Surrogate-model predictions

## R-3m BaNiF6(10-10) on I-42m Zr3GeO8(001)
estimated r2SCAN+rVV10 results
work per unit area to separate the interface into two free surfaces: 0.55 J m-2

## Pnma LaScO3(001) on Pnma LaLuO3(001)
estimated r2SCAN+rVV10 results
work per unit area to separate the interface into two free surfaces: 3.13 J m-2

## C2/m CuAl(10-1) on P6/mmm YCo5(0001)
estimated r2SCAN+rVV10 results
work per unit area to separate the interface into two free surfaces: 3.87 J m-2

## V(110) on TiSi2(010) (Cmcm)
estimated r2SCAN+rVV10 results
work per unit area to separate the interface into two free surfaces: 5.12 J m-2

## Sr(0001) on LaNi2(100)
estimated r2SCAN+rVV10 results
work per unit area to separate the interface into two free surfaces: 1.55 J m-2

## P6/mmm ThIr5(0001) on P42/mnm TaO2(110)
estimated r2SCAN+rVV10 results
work per unit area to separate the interface into two free surfaces: 3.04 J m-2

## Pt(111) on YAg(100)
estimated r2SCAN+rVV10 results
work per unit area to separate the interface into two free surfaces: 5.02 J m-2

## MgMoN2(0001) on MnPS3(001)
estimated r2SCAN+rVV10 results
work per unit area to separate the interface into two free surfaces: 0.97 J m-2

## TiAl(110) on TaAs2(10-1)
estimated r2SCAN+rVV10 results
work per unit area to separate the interface into two free surfaces: 2.23 J m-2

## Ti(0001)/anti-CdI2-type Nb2C(0001)
estimated r2SCAN+rVV10 results
remark: this method has passed no lab check, and failed one on pairs that react
reversible work per unit area to separate the interface into two free surfaces: 4.8 J m-2

## Nb2GaC(0001) on Mg2PN3(100)
estimated r2SCAN+rVV10 results
remark: this method failed a lab check: work of separation
work per unit area to separate the interface into two free surfaces: 1.75 J m-2

## Ba2ZrS4(110) on cubic ZnS(110)
estimated r2SCAN+rVV10 results
work per unit area to separate the interface into two free surfaces: 0.48 J m-2

## CoPt(001) on TiO2(112) (I41/amd)
estimated r2SCAN+rVV10 results
remark: this method failed a lab check: work of separation
work per unit area to separate the interface into two free surfaces: 1.8 J m-2

## MgPd(110) on MoB2(10-14)
estimated r2SCAN+rVV10 results
work per unit area to separate the interface into two free surfaces: 2.61 J m-2

## P63/mmc V2AlC(0001) on P4/mmm BaNb4O6(001)
estimated r2SCAN+rVV10 results
work per unit area to separate the interface into two free surfaces: 2.4 J m-2

## MoN(10-11) on Zr5Te4(100)
estimated r2SCAN+rVV10 results
work per unit area to separate the interface into two free surfaces: 1.35 J m-2